Estimated by a model fitted to DFT

When the +3 state of Ta_i in hafnon, HfSiO4 is calculated with ML-r2SCAN, the migration barrier is 0.73 eV.
When As migration by the interstitial mechanism in SrTiO3 [I4/mcm] (tetragonal, charge +1) is calculated with ML-r2SCAN, the long-range migration barrier is 1.13 eV.
We ran surrogate r2SCAN on Cd substituting Y and migrating via a Y vacancy in the -4 charge state in rhombohedral YOF and found that its migration energy is 2.74 eV.
When interstitial P [-1] in rutile GeO2 is calculated with surrogate HSE06, the long-range migration barrier is 1.52 eV.